# Approximate values from a learned model for known or invented materials (not calculations)

bilayer Ti2TaS2 by ML-r²SCAN+rVV10 (remark: this method failed a lab check) → work of adhesion 0.471 J/m²
Bi2Sn2O5 in Cm by ML-r²SCAN+rVV10 → formation energy per atom -1.37 eV per atom
Mo(111)/GaS monolayer contact by ML-r²SCAN+rVV10 with HSE06 band edges (remark: this method failed a lab check) → Schottky barrier Φn 1.00 eV
SrWO4 in P4/nbm, H on O's site, in the growth that favours it most by ML-r²SCAN with HSE06 band edges (remark: further charges may be stable) → midgap formation energy 0.61 eV
As(0001)/GaSe monolayer contact by ML-r²SCAN+rVV10 → unrelaxed work of separation W_sep 0.24 J/m²
La2Mg4RhAg in Amm2, (010) surface by ML-r2SCAN → Ead of H using r²SCAN -0.84 eV
LaAu4Ge2(150) in Cmmm by ML-r2SCAN → work function Φ 4.26 eV
SiReS2 in R3m by ML-HSE06 → predicted Eg 0.36 eV
glassy Al0.56La0.44O0.6N0.6 by ML-r²SCAN+rVV10 (remark: a learned potential made the glass) → per-atom formation energy -2.41 eV per atom
Ba3Lu2O6 in I4/mmm, (103) surface, from the bulk band edges by ML-r2SCAN → VBM depth below vacuum 3.23 eV
KTlNiF6 in P-31c by ML-r²SCAN+U → predicted Eg 3.18 eV
Y15Cr2Se3S16 in C2/m by ML-r²SCAN+rVV10 → average electron effective mass 1.08 m0